* amorphous Sb13S7Se49Te31: ML-r²SCAN (remark: a learned potential made the glass) static dielectric constant 24.4
* monolayer HfSe2 on Ca2N: ML-r²SCAN+rVV10 unrelaxed work of separation 1.83 J/m²